Estimates, from a fitted model

# ML-estimated band gap [eV]; ML-estimated volume per atom [Å³ per atom]; ML-estimated total thermal conductivity [W/mK]; ML-estimated formation enthalpy [eV/atom]; ML-estimated highest phonon frequency [cm⁻¹]
(NH4)2PtCl4 (P4/mmm) is 2.58, 12.80, 1.59, -0.59, 2631
Ni2Mo2.4W0.6O8 is 1.69, 10.58, 4.62, -1.8, 816
Ag3La2RbS5 is 2.37, 24.5, 0.67, -1.4, 299
DyPt0.05F0.95O is 5.21, 13.35, 3.83, -4.1, 557
Fe9Sb3MoO23 is 2.19, 11.08, 5.6, -1.7, 826
Pb3Fe2Li2Mo2O5 (I4/mmm) is 0.68, 14.21, 2.94, -1.2, 614
GaAs0.53Sb0.47 is 0.80, 25.2, 12.9, -0.30, 260
orthorhombic CsPb0.16Sn0.84I3 (Pnma) is 1.27, 45.6, 0.278, -1.0, 118
Lu0.4Sc1.6O3 is 5.90, 11.99, 7.1, -3.9, 692
Zn2Sb6S14Pb3 is 1.63, 24.2, 0.69, -0.43, 356
orthorhombic Ag1.92Zn0.98Ge0.1728Sn0.0072Si0.85Se4 (Pmn2_1) is 2.06, 23.9, 0.413, -0.44, 428
Al4C2.82Si0.18 is 2.31, 11.62, 12.1, -0.31, 842
CuTe2Bi is 0.29, 28.4, 1.03, -0.20, 153
Bi8Li2Se13 is 0.39, 27.1, 0.70, -0.45, 222
Tl0.97Rb0.03NiCl3 is 2.79, 23.9, 0.78, -1.1, 311
Cr0.92Mo0.08O2 is 0.89, 9.71, 8.6, -2.1, 737
Ga5Hg4CsS12 is 2.62, 24.0, 0.77, -0.72, 410
Mn4P2Br3 (Pa-3) is 2.29, 21.8, 1.73, -0.8, 391
As3CN2Cl13 is 3.95, 26.2, 0.87, -0.43, 1236
Ba1.96Cd0.04HgS5 is 2.40, 27.5, 0.72, -1.3, 415
BiI0.06Br0.94O is 2.42, 21.2, 0.92, -1.2, 485
Cd2As1.64P0.36O7 is 3.94, 13.16, 2.63, -1.6, 1048
CuK2Br6 is 1.36, 30.3, 0.71, -1.1, 244
Ag2CaSrAs2 is 0.61, 23.0, 1.42, -0.8, 201